Sr2SbSi3 (No. 69) by ML-r2SCAN => shear modulus G 18.4 GPa
P63/mmc InGaO3(10-12) on P21/m ZrSe3(001) by ML-r²SCAN+rVV10 with HSE06 band edges => ΔEv (InGaO3 relative to ZrSe3) -2.61 eV
InAsO4·H2O (No. 2), (001) surface, from the bulk band edges by ML-r2SCAN => ionization potential 7.93 eV
BaSr2U3Cu2O14 (Cmce), (101) surface, from the bulk band edges by ML-HSE06 => ionization potential 6.66 eV
CdBe2Se3 (No. 43), neodymium substitutional on cadmium by ML-HSE06 (remark: further charges may be stable; 4f levels left out) => donor level (+1/0) above Ev 2.77 eV
film of TiAl (101) on KTaO3 (110) by ML-r²SCAN+rVV10 with HSE06 band edges => n-SBH -0.46 eV
CdZnTe2 (100) [zincblende (110)] with a HfGe2 (010) overlayer by ML-r²SCAN+rVV10 with HSE06 band edges (remark: this method failed a lab check) => n-SBH 0.61 eV
CsNaLiBr3 (Cmcm) by ML-r²SCAN+rVV10 => valence-band hole effective mass 2.93 m₀
ZrSiSb (P4/nmm) by ML-PBEsol => K0 116 GPa
CrF3 (P-3c1), (0001) surface by ML-r2SCAN => specific surface energy 1.08 J/m²
LaCo8P5 (Pmmn), (101) surface by ML-r2SCAN => Ead of H using r²SCAN -0.85 eV
Ir2Si (No. 12), (001) surface by ML-r2SCAN => specific surface energy 2.04 J/m²
Zr2Pd contact to InAs (001) by ML-r2SCAN => interface energy E_int -0.44 J/m²
Be2Si2As3P (C2), P vacancy by ML-r²SCAN with HSE06 band edges (remark: further charges may be stable) => acceptor level (0/-1) above Ev 1.37 eV
CuMoWO6 (No. 15) by ML-r²SCAN+rVV10 (remark: without LO-TO splitting) => ω_max(Γ) 826 1/cm
Ca2NiMoO6 (No. 225), (110) surface, from the bulk band edges by ML-HSE06 => ionization potential 7.23 eV
MnCoAs (No. 62) by ML-r²SCAN+rVV10 => predicted bandgap 0.00 eV
Zr9SnO20 (No. 12) by ML-HSE06 => predicted bandgap 4.88 eV
Sc4RhTe (No. 62), single Rh ↔ Sc site swap, charge: 0 by ML-r2SCAN => energy required to interchange two atoms on nearby lattice sites 2.66 eV
Pb2ZrTiO6 (110) [perovskite (100)] with a NbSb2 (001) overlayer by ML-r²SCAN+rVV10 with HSE06 band edges (remark: this method failed a lab check) => n-SBH 0.51 eV
Mn2CoZn (No. 225), neutral manganese vacancy, at the Mn-rich extreme by ML-r2SCAN => formation enthalpy 1.31 eV
Mg16Si11Ag4Ge2O44 (No. 8), nitrogen substitutional on oxygen by ML-r²SCAN+rVV10 with HSE06 band edges (remark: further charges may be stable) => acceptor level (0/-1) above Ev 1.54 eV
Ru2B3 on GaN(10-10) by ML-r2SCAN => interface energy E_int 1.75 J/m²
crystalline Ti3Mo on amorphous ZrO2 with 4.5 O/nm² between them by ML-r2SCAN (remark: a learned potential made the glass) => unrelaxed work of separation 3.94 J/m²
ScTi2Mn4InW3 (F-43m), neutral Mn vacancy, Mn-rich by ML-r2SCAN => formation enthalpy 1.69 eV
Rb2BaSnTe4 (No. 18), (001) surface by ML-r²SCAN+rVV10 => ionization potential 4.05 eV
CaBaAsF (No. 129), (111) surface, from the bulk band edges by ML-HSE06 => ionization potential 3.47 eV
Sr4AlGaAs2O12 (No. 2) by ML-r2SCAN (remark: without LO-TO splitting) => ω_max(Γ) 811 1/cm
Cs2CdGeTe4 (P4/nbm) by ML-r²SCAN and r²SCAN+rVV10 => ε_inf 6.10
W4Ru5Ga (I41md) by ML-r2SCAN => plasma frequency 3.58 eV
FeIn2Ga2O6N (P63mc), (10-12) surface by ML-r2SCAN => ionization potential 5.42 eV
La2Bi2Ti3O12 (No. 99) by ML-r2SCAN => K0 106 GPa